Surrogate-model predictions

Calculations on CuZn(110) on NiSi2(111) (fluorite structure) with ML-estimated r2SCAN+rVV10 (remark: this method has passed no lab check, and failed one on pairs that react) yield a work of separation of 2.46 J/m2.
With ML-estimated r2SCAN+rVV10, we obtain for monoclinic TaTe2(20-1) grown on cubic V3Si(111) a work of separation of 2.42 J/m2.
With ML-estimated r2SCAN+rVV10, we obtain for P4/nmm InBi(001) on Pm-3m MgAu(100) a work of separation of 1.02 J/m2.
Calculations on Al(111) on HfO2(210) (polar orthorhombic hafnia structure) with ML-estimated r2SCAN+rVV10 (remark: this method failed a lab check: a work of adhesion's change between two substrates) yield a work of separation of 1.27 J/m2.
With ML-estimated r2SCAN+rVV10, we obtain for cubic MgAg(100) grown on tetragonal Hf2Si(001) a work of separation of 2.99 J/m2.
With ML-estimated r2SCAN+rVV10, we obtain for Fm-3m Au(111) on Pna21 BeSiN2(010) (remark: this method failed a lab check: work of separation) a work of separation of 1.2 J/m2.
Calculations on 1T-PtTe2(0001) grown on cubic LaZn(110) with ML-estimated r2SCAN+rVV10 yield a work of separation of 1.49 J/m2.
With ML-estimated r2SCAN+rVV10, we obtain for hexagonal Tm(10-11) grown on body-centered cubic W(110) a work of separation of 3.7 J/m2.
With ML-estimated r2SCAN+rVV10, we obtain for Pm-3m TbMg(100) on P63/mmc Zr3Al3C5(0001) a work of separation of 2.59 J/m2.
With ML-estimated r2SCAN+rVV10, we obtain for C2/m CuAl(10-1) on Fm-3m Al(110) a work of separation of 2.45 J/m2.
Calculations on cubic ScPd3(100) grown on tetragonal YSi2(101) with ML-estimated r2SCAN+rVV10 yield a work of separation of 3.33 J/m2.
With ML-estimated r2SCAN+rVV10, we obtain for K2NiF4-type Ba2ZrS4(001) grown on tetragonal BaMoO4(001) a work of separation of 0.51 J/m2.
Calculations on rhombohedral MoB2(01-12) grown on orthorhombic Mo2C(101) with ML-estimated r2SCAN+rVV10 yield a work of separation of 5.79 J/m2.
Calculations on Ce(111) on CaSnO3(001) (orthorhombic perovskite structure) with ML-estimated r2SCAN+rVV10 (remark: this method failed a lab check: a work of adhesion's change between two substrates) yield a work of separation of 3.75 J/m2.
Calculations on P63/mmc Hf(10-11) on Fm-3m KF(100) with ML-estimated r2SCAN+rVV10 (remark: this method failed a lab check: work of separation) yield a work of separation of 0.63 J/m2.
Calculations on rhombohedral Ni3S2(10-11) grown on cubic Mg3NF3(100) with ML-estimated r2SCAN+rVV10 (remark: this method failed a lab check: work of separation) yield a work of separation of 1.43 J/m2.
Calculations on cubic TaN(100) grown on cubic Li2Se(110) with ML-estimated r2SCAN+rVV10 (remark: this method failed a lab check: work of separation) yield a work of separation of 0.93 J/m2.
Calculations on CuAu(101) on Pt-terminated PtCoO2(0001) (delafossite structure) with ML-estimated r2SCAN+rVV10 (remark: this method has passed no lab check, and failed one on pairs that react) yield a work of separation of 4.22 J/m2.
Calculations on 3C-Ag(111) grown on orthorhombic Ni3B(010) with ML-estimated r2SCAN+rVV10 yield a work of separation of 3.15 J/m2.
Calculations on I4/mcm TiSb2(112) on P63/mmc Tm(0001) with ML-estimated r2SCAN+rVV10 yield a work of separation of 2.64 J/m2.
Calculations on Pu2C3-type Y2C3(100) grown on cubic MgS(100) with ML-estimated r2SCAN+rVV10 (remark: this method failed a lab check: work of separation) yield a work of separation of 0.99 J/m2.
Calculations on hexagonal Sr(10-10) grown on orthorhombic Ir3Si4(100) with ML-estimated r2SCAN+rVV10 yield a work of separation of 2.3 J/m2.
Calculations on body-centered cubic Mo(100) grown on L-Mg2NF(001) with ML-estimated r2SCAN+rVV10 (remark: this method failed a lab check: work of separation) yield a work of separation of 1.77 J/m2.
With ML-estimated r2SCAN+rVV10, we obtain for monoclinic TiO(20-1) grown on cubic AlP(110) (remark: this method failed a lab check: work of separation) a work of separation of 1.27 J/m2.